Neural-network predictions.

At the ML-r²SCAN level, Ga2 Ni6 O9(2-1-12) in No. 162 shows an ionization energy of 5.10 eV.
According to ML-r2SCAN+rVV10 with HSE06 band edges, orthorhombic Rb2P3 (111) on cubic MgS (100) has a valence offset (film less substrate) of 2.22 eV.
According to ML-HSE06 with spin-orbit coupling where it matters, averaged at 300 K, over all directions, As2 Mg1 Sn1 in No. 122 has a mean hole mass in HSE06 of 0.46 mₑ.
According to ML-r2SCAN with HSE06 band edges, vanadium at the thulium position in O2 Rb1 Tm1 in No. 166 (remark: further charges may be stable; 4f levels left out) has a transition level above valence band (0/-1) of 4.02 eV.
According to ML-RPBE, C1 La2(221) in No. 64 has an adsorption energy of N by RPBE of -1.83 eV.
According to ML-r2SCAN+rVV10, Ag3 Au4 Cl3 S9 Si2 Te3 in No. 59 has a hole mass of 1.18 m_e.
At the ML-r²SCAN level, Mg3 O5 Sn1 in No. 12 shows an electronic permittivity of 3.22.
According to ML-r²SCAN, Nb1 O9 Ti3 in No. 9 has a hole mass of 4.9 m_e.